orthorhombic CdNbO₂N [Pmc2₁, #26] / ML-DFT-r2SCAN / optical dielectric constant calculated with r2SCAN: 6.80
orthorhombic Na₂CrI₄ [Cmmm, #65] / ML-DFT-HSE06 / predicted band gap: 2.34 eV
orthorhombic Y₂SeS₂ [Pnma, #62], Se self-interstitial, in the growth that favours it most / ML-r2SCAN+rVV10 with HSE06 band edges (remark: further charges may be stable) / formation energy (EF = Eg/2): 2.28 eV
Hf6V3Ni7P11 [C2/m] / ML-DFT (LDA) / predicted band gap: 0.00 eV
monoclinic ZrS₃(001)/tetragonal MgF₂(101) heterojunction / ML-r2SCAN+rVV10 with HSE06 band edges / valence band offset Ev(ZrS₃) − Ev(MgF₂): 3.84 eV
TiPt₃ contact on AlN(000-1) / ML-r2SCAN with HSE06 band edges (remark: this method failed a lab check) / n-SBH: 2.65 eV
tetragonal Ca₁₁Hg₄ZnTe₁₆ [I-42m, #121], (312)-oriented surface / ML-DFT-r2SCAN / E_surf: 0.37 J/m^2
hexagonal HfPd₃Si₂ [P6/mmm, #191] / ML-DFT-r2SCAN / predicted band gap: 0.00 eV
Si2SeS3 [C2], temperature: 300 / ML-r2SCAN+rVV10 / direction-averaged phonon thermal conductivity of the isotopically pure crystal at room temperature from the Boltzmann transport equation with r2SCAN: 10.9 W/(m·K)
rhombohedral Bi₈C [R-3, #148] / ML-DFT-r2SCAN / shear modulus of elasticity: 11.1 GPa
LaLuO3 [R3c] / ML-DFT-HSE06 / predicted band gap: 5.99 eV
amorphous Ge₀.₂₇Sb₀.₂₃S₀.₅ / ML-DFT-r2SCAN (remark: a learned potential made the glass) / low-frequency dielectric constant: 17.5
amorphous Zr₀.₇₄Ta₀.₁₃Si₀.₁₃O₂.₀₆₅ / ML-DFT-r2SCAN (remark: a learned potential made the glass) / low-frequency dielectric constant: 19.9
amorphous TaHfAlSiOxNy (Ta:Hf:Al:Si = 72:15:9:4, O:N = 78:22) / ML-r2SCAN+rVV10 (remark: a learned potential made the glass) / per-atom formation energy: -2.72 eV/atom
Al0.8125Ga0.1875Sb/In0.125Al0.375Ga0.5Sb on In0.25Al0.75As(001) / ML-HSE06 with spin–orbit coupling (remark: this method failed a lab check) / valence band offset Ev(Al₀.₈₁₂₅Ga₀.₁₈₇₅Sb) − Ev(In₀.₁₂₅Al₀.₃₇₅Ga₀.₅Sb): -0.26 eV
fluorite CaF₂(110) on an orthorhombic Pt₃Ge₂(001) substrate, coincidence cell 2 / ML-r2SCAN+rVV10 (remark: this method failed a lab check) / work of separation (WoS): 0.58 J/m^2
amorphous Pb₀.₃₄Ca₀.₂₇Ta₀.₂₅Ge₀.₁₄O₁.₅₁₅ / ML-r2SCAN+rVV10 (remark: a learned potential made the glass) / per-atom formation energy: -2.51 eV/atom
cubic Nb₃Co [Pm-3n, #223], neutral Co vacancy, Co-rich / ML-DFT-r2SCAN / defect formation energy: 2.91 eV
tetragonal Ba₂Pt₄ZrSi₃ [P-4m2, #115], (100)-oriented surface / ML-DFT-r2SCAN / E_vac − EF: 3.26 eV
tetragonal Ca₂ZnN₂(001)/β-Lu₂Si₂O₇(110) heterojunction / ML-r2SCAN+rVV10 with HSE06 band edges / valence band offset Ev(Ca₂ZnN₂) − Ev(Lu₂Si₂O₇): 3.78 eV
monoclinic SrLa₄Co₈P₆ [C2/m, #12] / ML-DFT-r2SCAN / predicted band gap: 0.00 eV
TiAl3 on SiGe(110) / ML-r2SCAN with HSE06 band edges (remark: this method failed a lab check) / n-SBH: 0.54 eV
AlVO4 [Cmcm], Al vacancy, in the growth that favours it most / ML-r2SCAN with HSE06 band edges (remark: further charges may be stable) / formation energy (EF = Eg/2): 4.10 eV
monoclinic Li₃W₄O₄(PO₄)₅ [Cc, #9] / ML-r2SCAN+U and HSE06 / ε∞: 3.38